Q: What does ML-DD-RSH-CAM give for a Li$_{Be}$ center in Be$_2$Ge$_2$AsP$_3$ (C2) (remark: further charges may be stable)?
A: The E(0/−1) - E$_{VBM}$ is 0.0 eV.

Q: What does ML-DFT-r2SCAN give for Pu$_6$V$_9$Ga$_5$N$_5$ (Fddd)?
A: The intrinsic resistivity at 300 K is 151 micro-ohm cm.

Task: estimate the ML-DFT-r2SCAN result for 67.5GeO$_2$-32.5Ta$_2$O$_5$ glass (mol%) (remark: a learned potential made the glass).
Answer: total dielectric constant (electronic + ionic) 11

Q: What does ML-DFT-r2SCAN give for 47.2MgO-23.6Y$_2$O$_3$-15.3La$_2$O$_3$-13.9SiO$_2$ glass (mol%) (remark: a learned potential made the glass)?
A: The E$_{form}$ is -3.3 eV atom⁻¹.

Q: What does ML-r2SCAN and r2SCAN+rVV10 give for C2H6KF4O4P (Fdd2)?
A: The ε$_{inf}$ is 2.1.

Q: What does ML-DFT-r2SCAN give for a NbGe$_2$ contact to BeTe (110)?
A: The specific interface energy γ$_i$ is 1.2 J m-2.

Task: estimate the ML-r2SCAN+rVV10 result for Gd2Cr3O12 (Pba2).
Answer: elastic shear modulus 25 GPa

Task: estimate the ML-DFT-r2SCAN result for the (110) surface plane of Li$_4$InSbO$_6$ (C2).
Answer: surface energy 1.0 J m-2